Estimates from a network trained on simulations (not simulated directly):

With ML-HSE06, we obtain for KCaWReO$_{8}$ [I$\bar{4}$, no. 82] an estimated band gap of 4.79 eV. Calculations on Na2HgGeS4 [Pmn21] with ML-GW (G0W0 from r²SCAN) yield an estimated band gap of 3.06 eV. With ML-HSE06, we obtain for BaSnS$_{2}$ [P2$_{1}$/c, no. 14] an estimated band gap of 2.19 eV. With ML-HSE06, we obtain for AuAlF$_{6}$ [C2/m, no. 12] an estimated band gap of 3.86 eV. Calculations on Na$_{2}$PSeS$_{2}$ [C2/m, no. 12] with ML-HSE06 yield an estimated band gap of 3.40 eV. With ML-HSE06, we obtain for Ca$_{7}$Mg$_{5}$Ge$_{8}$O$_{28}$ [P1, no. 1] an estimated band gap of 5.20 eV. Calculations on Ag6CrHfO8 [I41/amd] with ML-HSE06 yield an estimated band gap of 1.21 eV. With ML-HSE06, we obtain for Ge$_{2}$SO$_{6}$ [P222, no. 16] an estimated band gap of 5.51 eV. With ML-HSE06, we obtain for Ca$_{6}$Mg$_{2}$SO$_{7}$ [P4/mmm, no. 123] an estimated band gap of 4.37 eV. Calculations on SrYCsCl$_{6}$ [P$\bar{3}$1c, no. 163] with ML-HSE06 yield an estimated band gap of 6.80 eV. Calculations on Cs$_{4}$Na$_{2}$Nb$_{2}$Si$_{2}$Se$_{3}$S$_{8}$ [P$\bar{1}$, no. 2] with ML-HSE06 yield an estimated band gap of 2.25 eV. Calculations on NaNbN$_{2}$ [I$\bar{4}$2d, no. 122] with ML-HSE06 yield an estimated band gap of 3.26 eV.